ML-r²SCAN gives Si$_{4}$O$_{5}$(PO$_{4}$)$_{2}$(010) (P1) (from the bulk band edges) an E$_{vac}$ − E$_{VBM}$ of 9.13 eV.
ML-r²SCAN gives Ti$_{3}$Tl deposited on a-Al$_{2}$O$_{3}$ (remark: a learned potential made the glass; this method failed a lab check) an EWF of 3.86 eV.
ML-r²SCAN gives Ba$_{2}$Sb$_{2}$O$_{7}$ (Imma) (T/K = 300) an isotopically pure lattice thermal conductivity of 3.22 W m-1 K-1.
ML-r²SCAN predicts that a neutral Rh vacancy (V$_{\mathrm{Rh}}$) in Zr$_{3}$RhRu$_{2}$ (P4/mmm) (rhodium-rich environment) has an energy of formation of 1.96 eV.
ML-r²SCAN predicts that SiAu (P4/nmm) has a B$_{0}$ of 107 GPa.
ML-r²SCAN predicts that Mg$_{7}$BeTe$_{8}$O$_{32}$(001) (C2) has a surface energy of 1.07 J/m².
ML-r²SCAN gives ScRh$_{16}$Y$_{7}$(010) (Cm) a surface energy of 1.92 J/m².
ML-r²SCAN gives Y$_{12}$Cu$_{9}$Sn$_{2}$Au (I4/mmm) a ΔH$_{f}$ of -0.40 eV/atom.
ML-HSE06 predicts that the (122) surface of Sc2VMoO6 (P-1) (from the bulk band edges) has an E$_{vac}$ − E$_{VBM}$ of 4.82 eV.
ML-HSE06 predicts that AlNb$_{3}$VSe$_{8}$ (R3m) has a predicted E$_{g}$ of 0.60 eV.
ML-HSE06 predicts that an As vacancy (V$_{\mathrm{As}}$) in Sr$_{2}$Cd$_{2}$As$_{3}$ (C2/m) (remark: further charges may be stable) has a (-1/0) CTL above the VBM of 0.64 eV.
ML-r2SCAN+rVV10 predicts that wolframite-type InNbO$_{4}$(110) on a cubic CaSe(100) substrate (remark: this method failed a lab check) has a W$_{sep}$ of 0.78 J/m².
ML-r²SCAN gives WPt$_{6}$Au(100) (P4/mmm) an E$_{vac}$ − E$_{F}$ of 5.23 eV.
ML-r2SCAN+rVV10 predicts that the (100) surface of BeGaAsTe (Pna21) has a surface energy of 0.67 J/m².
ML-r2SCAN+D4 gives CuAuSe$_{4}$(011) (P2/c) a surface energy of 0.39 J/m².
ML-r²SCAN predicts that a neutral Ga vacancy (V$_{\mathrm{Ga}}$) in GaPO$_{4}$ (Imma) (gallium-rich environment) has an energy of formation of 10.29 eV.